tetragonal CuPN2(110)/cubic FeSi(110) interface by ML-r²SCAN+rVV10 with HSE06 band edges => valence-band offset (CuPN2 minus FeSi) -0.6 eV
La2Ni5Ga3 (Ibam) by ML-r²SCAN => Drude plasma frequency 2.8 eV
VPt on Cd2SeTe(001) by ML-r²SCAN with HSE06 band edges (remark: this method failed a lab check) => n-type Schottky barrier height 0.2 eV
KRbSbAsO6 (Imm2) by ML-r²SCAN => ion-clamped dielectric constant (r²SCAN) 3.3
Ti2GaSi (P2_1/c), (012) facet by ML-r²SCAN => surface energy per unit area 1.8 J/m²
Zr2MnAl4Pd (P-62m) by ML-HSE06 => estimated E_gap 0.0 eV
BiTiAsO6 (P312) by ML-HSE06 => estimated E_gap 2.9 eV
tetragonal MgF2(100) on tetragonal Nb5Se4(100) by ML-r²SCAN+rVV10 (remark: this method failed a lab check) => work of separation per unit area 0.4 J/m²
amorphous Mg47Si40Sc13 oxide by ML-HSE06 (remark: a learned potential made the glass) => estimated bandgap with tail states 5.5 eV
amorphous Bi0.71Zr0.23B0.06Ox by ML-r²SCAN with HSE06's shift (remark: a learned potential made the glass; this method failed a lab check) => estimated optical band gap (Tauc) 3.3 eV
ZnSeP2 (I-42d), P on Se's site, in the growth that favours it most by ML-r²SCAN with HSE06 band edges (remark: further charges may be stable) => formation energy for E_F in the middle of the band gap 0.4 eV
amorphous Ta0.59La0.33Nb0.08Ox by ML-r²SCAN (remark: a learned potential made the glass) => ε_s 20